# Output of a DFT surrogate (not first-principles results)

Formula; Symmetry; Theory; Result
Hf2W3Mo2Zn; No. 123; ML-r2SCAN meta-GGA; bulk modulus 202 GPa
HfBRu2C4O12; No. 14; ML-r2SCAN+U, with HSE06's ε∞; static dielectric constant 7